Estimates for ideal, clean interfaces

Crystal, Method, Remark, Work of separation [J/m2]
P4/mbm Ta3B2(110) on P-6m2 GaSe(0001), ML-predicted r²SCAN+rVV10, this method failed a lab check: work of separation, 1.37
cubic RuTe2 (100) with an orthorhombic PtGe2 (110) overlayer, ML-predicted r²SCAN+rVV10, this method failed a lab check: work of separation, 1.25
W (110) [Im-3m] with a cubic Ir (111) overlayer, ML-predicted r²SCAN+rVV10, -, 6.13
hexagonal InN (11-20) with a cubic PrMg (110) overlayer, ML-predicted r²SCAN+rVV10, this method failed a lab check: work of separation, 2.44